Task: estimate the ML-r²SCAN+D3 result for a-Si0.06As0.8Sb0.02Se0.12 (remark: a learned potential made the glass).
Answer: estimated electronic gap not counting tail states 1.35 eV

Task: estimate the ML-DFT-r2SCAN result for amorphous La61Si39 oxynitride with 18% N (remark: a learned potential made the glass).
Answer: estimated electronic gap counting tail states 3.38 eV

Task: estimate the ML-r²SCAN+D3 result for amorphous As14S12Si19Se36Te19 (remark: a learned potential made the glass).
Answer: estimated electronic gap not counting tail states 1.71 eV

Q: What does ML-DFT-HSE06 give for amorphous magnesium silicon oxynitride (Si/(Mg+Si) = 0.3, N/(N+O) = 0.35) (remark: a learned potential made the glass)?
A: The estimated electronic gap counting tail states is 3.62 eV.

Q: What does ML-DFT-HSE06 give for amorphous As40Ga17Te19Ge24 (remark: a learned potential made the glass)?
A: The estimated electronic gap not counting tail states is 1.58 eV.

Q: What does ML-DFT-r2SCAN give for amorphous Si93La7 oxynitride with 22% N (remark: a learned potential made the glass)?
A: The estimated electronic gap counting tail states is 3.52 eV.

Task: estimate the ML-r²SCAN+D3 result for a-Ge0.06Si0.32S0.62 (remark: a learned potential made the glass).
Answer: estimated electronic gap not counting tail states 2.75 eV

Task: estimate the ML-DFT-r2SCAN result for a-Si0.71Ta0.18Ti0.11O2.09 (remark: a learned potential made the glass).
Answer: estimated electronic gap counting tail states 3.79 eV

Q: What does ML-DFT-HSE06 give for a-As0.53S0.47 (remark: a learned potential made the glass)?
A: The estimated electronic gap not counting tail states is 2.37 eV.

Task: estimate the ML-r²SCAN+D3 result for a-Ge0.16As0.51Se0.08S0.25 (remark: a learned potential made the glass).
Answer: estimated electronic gap not counting tail states 1.52 eV

Task: estimate the ML-DFT-HSE06 result for amorphous As22Sb17Se61 (remark: a learned potential made the glass).
Answer: estimated electronic gap not counting tail states 1.98 eV

Task: estimate the ML-DFT-HSE06 result for amorphous Al74Si26 oxynitride with 36% N (remark: a learned potential made the glass).
Answer: estimated electronic gap counting tail states 4.12 eV

Q: What does ML-DFT-r2SCAN give for a-Y0.49Al0.42Ti0.09O1.545 (remark: a learned potential made the glass)?
A: The estimated electronic gap counting tail states is 3.59 eV.

Q: What does ML-r²SCAN+D3 give for a-Ge0.28Si0.08As0.12S0.52 (remark: a learned potential made the glass)?
A: The estimated electronic gap not counting tail states is 1.91 eV.

Q: What does ML-DFT-HSE06 give for amorphous silicon lanthanum yttrium oxynitride (La/(Si+La+Y) = 0.46, Y/(Si+La+Y) = 0.05, N/(N+O) = 0.37) (remark: a learned potential made the glass)?
A: The estimated electronic gap counting tail states is 4.05 eV.

Q: What does ML-DFT-HSE06 give for a-Ga0.05Ge0.15Se0.52S0.28 (remark: a learned potential made the glass)?
A: The estimated electronic gap not counting tail states is 2.37 eV.

Q: What does ML-r²SCAN+D3 give for amorphous Si34Ge16Te45Se5 (remark: a learned potential made the glass)?
A: The estimated electronic gap not counting tail states is 1.28 eV.

Q: What does ML-DFT-r2SCAN give for amorphous Ta48Si45Mg7 oxynitride with 19% N (remark: a learned potential made the glass)?
A: The estimated electronic gap counting tail states is 2.76 eV.

Q: What does ML-DFT-r2SCAN give for amorphous silicon titanium oxynitride (Ti/(Si+Ti) = 0.18, N/(N+O) = 0.32) (remark: a learned potential made the glass)?
A: The estimated electronic gap counting tail states is 1.98 eV.

Q: What does ML-r²SCAN+D3 give for a-As0.6Te0.12Se0.24S0.04 (remark: a learned potential made the glass)?
A: The estimated electronic gap not counting tail states is 1.36 eV.

Q: What does ML-DFT-r2SCAN give for amorphous Mg96Y4 oxynitride with 14% N (remark: a learned potential made the glass)?
A: The estimated electronic gap counting tail states is 2.38 eV.

Task: estimate the ML-r²SCAN+D3 result for amorphous Sb4Ge5Te86Se5 (remark: a learned potential made the glass).
Answer: estimated electronic gap not counting tail states 0.87 eV

Q: What does ML-DFT-HSE06 give for a-Si0.56Se0.44 (remark: a learned potential made the glass)?
A: The estimated electronic gap not counting tail states is 2.37 eV.

Q: What does ML-r²SCAN+D3 give for amorphous Ge44Si18Se38 (remark: a learned potential made the glass)?
A: The estimated electronic gap not counting tail states is 1.39 eV.